Machine-learning estimates for known or invented materials.

With ML-HSE06, we obtain for the (111) surface of Sr2BiTaO6 (C2/m) (from the bulk band edges) a VBM depth below vacuum of 5.6 eV.

Calculations on Sr4La4Zn3In3 (Pmmm) with ML-r²SCAN yield an estimated VBM–CBM gap of 0.0 eV.

With ML-r2SCAN+rVV10 with HSE06 band edges, we obtain for Pnma CaH₂ (001) with a P6₃mc AlN (112̄0) overlayer a valence band offset Ev(film) − Ev(substrate) of 0.3 eV.

With ML-r2SCAN+rVV10, we obtain for the (001) surface of silver calcium gallium telluride AgCa₂GaTe₄ (I4̄2m) (from the bulk band edges) a VBM depth below vacuum of 5.9 eV.

With ML-r²SCAN, we obtain for the (001) surface of orthorhombic SrGe₂ (from the bulk band edges) a VBM depth below vacuum of 3.2 eV.

Calculations on an In₀.₆₈₇₅Ga₀.₃₁₂₅As₀.₃₇₅P₀.₆₂₅/GaAs₀.₀₆₂₅Sb₀.₉₃₇₅ heterostructure (substrate: InP(001)) with ML-HSE06 + spin-orbit coupling (remark: this method failed a lab check) yield a valence band offset Ev(first layer) − Ev(second layer) of -1.0 eV.

Calculations on the lead bismuth oxide PbBi₂O₄ (P1) with ML-HSEsol yield an estimated VBM–CBM gap of 2.5 eV.

With ML-r2SCAN+U, we obtain for HfSi₂O₅ (P1) a formation energy from the elements of -3.1 eV atom⁻¹.

Calculations on a-Ge₂₄Sb₂₁Te₅₅ (at.%) with ML-r2SCAN+rVV10 (remark: a learned potential made the glass) yield a Young's modulus E of 23 GPa.

Calculations on the potassium sodium osmium oxide KNaOsO₄ (I4̄) with ML-r²SCAN yield an estimated VBM–CBM gap of 1.4 eV.

With ML-RPBE, we obtain for the (0001) surface of bismuth indium telluride Bi₂InTe₄ (R3̄m) an Ead of H using RPBE of 0.8 eV.

Calculations on the silver copper tin sulfide Ag₂CuSnS₄ (I4̄2m) with ML-r2SCAN+rVV10 yield a bulk modulus B of 69 GPa.

Calculations on the diamond-type C (001)/Ga (010) interface with ML-r2SCAN+rVV10 with HSE06 band edges yield an n-type Schottky barrier height of 4.4 eV.

With ML-r²SCAN, we obtain for a dilute Rh impurity in Nb (Im3̄m) a solution energy E_sol (elemental solute reference) of -1.4 eV.

With ML-r²SCAN, we obtain for CrCeSe (P213) (remark: without LO-TO splitting) a top zone-centre optical mode of 233 cm-1.

With ML-r2SCAN with HSE06 band edges, we obtain for a ScRu contact to H-terminated diamond (110) (remark: this method failed a lab check) an n-type Schottky barrier height of 4.7 eV.